## SnTeSe [P2/m, monoclinic]
ML-r2SCAN+rVV10 results
predicted energy gap: 0.0 eV

## Te12H7CuN6Se2 [P21]
ML-r2SCAN+rVV10 results
bulk modulus B: 19 GPa

## amorphous Al0.5Be0.5O1.07N0.12 on top of Si
ML-r2SCAN with hybrid band edges results
remark: a learned potential made the glass; this method failed a lab check
conduction band offset (barrier for electrons): 1.9 eV

## CdV2O2F8 [P-1, triclinic]
ML-r2SCAN+rVV10 results
electron effective mass: 19 m_0